The numbers that follow are not calculations or measurements: all are machine-learned estimates of what the specified method would give. Some random noise has been added.

Surrogate r²SCAN | Mg substituting for Si sitting between the Pt3Si film and the SiGe(110) surface (remark: an idealized interface) | segregation energy per dopant atom | -2.4 eV
The predicted interfacial dopant segregation energy for the Pd_i defect at the plane of contact between Ru and Ge(100) (remark: an idealized interface), using surrogate r²SCAN, is about -1.6 eV.
Going by surrogate r²SCAN, the interfacial segregation energy (energy at the preferred interface site, taking the semiconductor interior as zero) for the Cu_i defect at the interface between GdSi and SiGe(110) (remark: an idealized interface) should be -2.20 eV.
For reference, the surrogate r²SCAN bulk-to-interface transfer energy (dopant energy at the best interface site minus that in the semiconductor) for the Mg_Si substitutional defect sitting between the Mo film and the SiGe(100) surface (remark: an idealized interface) is -2.3 eV.
Question: For the Cu/Si(111) heterointerface hosting the Ni_i defect (remark: an idealized interface), what is the interfacial segregation energy in surrogate r²SCAN? Answer: -1.1 eV.
Result for the Fe_i defect placed at the a-B0.9Hf0.1O1.55-on-Si(100) interface (remark: an idealized interface; a learned potential made the glass), surrogate r²SCAN level, segregation energy (negative when the best interface site is more stable than a site inside the semiconductor): 0.1 eV.
Within surrogate r²SCAN, the segregation energy (energy change on moving the dopant from inside the semiconductor to its most stable interface site) for an interface between MoN (rock salt) and Si(110) containing interstitial Cr (remark: an idealized interface) comes to -1.0 eV.
Turning to an interface between Hf5Ge3 and Si(111) containing an interstitial Cl atom (remark: an idealized interface), the surrogate r²SCAN segregation energy (final minus initial energy as the dopant leaves the semiconductor interior for the best interface site) amounts to -4.98 eV.
In the surrogate r²SCAN description of an extra Ta atom between lattice sites at the interface between a-PrYO3 and Ge(100) (remark: an idealized interface; a learned potential made the glass), the interfacial dopant segregation energy is -3.2 eV.
For the segregation energy (minimum dopant energy over interface sites minus its energy within the semiconductor) of the Ni/Si(100) heterointerface hosting substitutional Al on the Si site (remark: an idealized interface), surrogate r²SCAN yields -1.9 eV.
For Cr at an interstitial site sitting between the Y film and the Ge(111) surface (remark: an idealized interface), the best-site segregation energy (interface minus semiconductor interior) expected from surrogate r²SCAN is -2.9 eV.
In surrogate r²SCAN, the interface segregation energy (referenced to the dopant inside the semiconductor, negative if the best interface site attracts it) associated with an extra Ti atom between lattice sites placed at the PtGe-on-Si(111) interface (remark: an idealized interface) is -1.3 eV.
Surrogate r²SCAN puts the dopant segregation energy (positive if the dopant prefers the semiconductor interior to every interface site) for a single Ti interstitial in the interfacial region of Sc3Si5 (AlB2 type with ordered vacancies)/Si(100) (remark: an idealized interface) at -1.3 eV.
For interstitial S at the Sc/Ge(110) interface (remark: an idealized interface), the surrogate r²SCAN dopant segregation energy is -3.3 eV.
The segregation energy (negative when the best interface site is more stable than a site inside the semiconductor) for B on the Si sublattice placed at the Sb-on-SiGe(100) interface (remark: an idealized interface), according to surrogate r²SCAN, is about -0.8 eV.
If you need the segregation energy (minimum dopant energy over interface sites minus its energy within the semiconductor) for a single Ru interstitial sitting between the Ta2Ni (relaxed from COD 1524530) film and the Si(100) surface (remark: an idealized interface), surrogate r²SCAN gives -2.54 eV.
Evaluating the segregation energy for the P_Si substitutional defect at the junction of YB2 (relaxed from COD 1510853) and Si(100) (remark: an idealized interface) with surrogate r²SCAN gives -1.5 eV.
